| compound | space group | system | theory | result |
|---|---|---|---|---|
| F7FeRb3V | Fmmm | - | ML-r2SCAN+U shifted to the HSE06 gap | photon energy at which the direct absorption coefficient reaches 1 μm⁻¹ 4.6 eV |
| ErO9Ru2Sr3 | P6_3/mmc | - | ML-DFT-r2SCAN | constant-volume specific heat (Cv, 298 K) 0.39 kJ/(kg K) |
| Cu3SiSr2 | Fmmm | - | ML-DFT-r2SCAN | hyperbolic spectral bandwidth Δ(ħω) 0.00 eV |
| Au11Y21 | Amm2 | neutral vacant yttrium site (Va_Y) | ML-DFT-r2SCAN | vacancy-induced change in total magnetic moment 0.01 Bohr magnetons |